Machine-learning estimates, not calculations

cubic Rb2Te(111) covered by cubic SrF2(110)
functional: surrogate r²SCAN+rVV10
ideal work of separation (W_sep): 0.27 J m⁻²